Properties predicted by machine learning for real and hypothetical materials (not calculations)

Compound & Symmetry & Case & Functional & Remark & Result \\
\hline
CuGa2 deposited on AlN(0001) & - & - & ML-r²SCAN with HSE06 band edges & this method failed a lab check & electron injection barrier 2.5 eV \\
Ba0.5Pb0.5TiO3/Ba0.5Sr0.5HfO3 heterojunction on a (001) LaGaO3 substrate & - & - & an ML model of a dielectric-dependent hybrid + SOC & this method failed a lab check & VBO (first layer − the second layer) 1.3 eV \\
amorphous Si51As31Se18 (at.%) & - & - & ML-r²SCAN+rVV10 & a learned potential made the glass & formation energy 0.0 eV per atom \\
NbPdMg & Pnma & - & ML-DFT (r2SCAN) & - & estimated E_gap 0.0 eV \\
Nb4Ag4TeSe3O24 & P4/nmm & - & ML-DFT (r2SCAN) & - & static dielectric constant ε_0 21 \\
Al2AuCuS4 & No. 121 & Au–Cu exchange defect, charge: 0 & ML-DFT (r2SCAN) & - & E_f (close antisite pair) 0.1 eV \\
Zn3Rh4Zr2 & No. 12 & Rh–Zn exchange defect, charge: 0 & ML-DFT (r2SCAN) & - & E_f (close antisite pair) 0.6 eV \\
HfTa15Ru48 & Fmm2 & - & ML-DFT (r2SCAN) & - & E_f -0.3 eV per atom \\
ordered In0.875Al0.125P & No. 216 & point defect Mg_{Al} & ML-DD-RSH-CAM & further charges may be stable & (−1/0) thermodynamic transition level above the valence band edge 0.0 eV \\
Pm-3m SrTiO3(110) on R-3m GeSb2Te4(0001) & - & - & ML-r²SCAN+rVV10 with HSE06 band edges & - & VBO (film − the substrate) -2.4 eV \\
InSb/In0.6875Ga0.3125P heterojunction on a (001) InAs substrate & - & - & ML-HSE06 + SOC & this method failed a lab check & VBO (first layer − the second layer) 1.0 eV \\
amorphous SiO2–CaO–P2O5 (52.9 mol% SiO2, 41.3 mol% CaO, 5.8 mol% P2O5) & - & - & ML-r²SCAN with HSE06's shift & a learned potential made the glass; this method failed a lab check & estimated optical gap E_opt from Tauc extrapolation 6.7 eV \\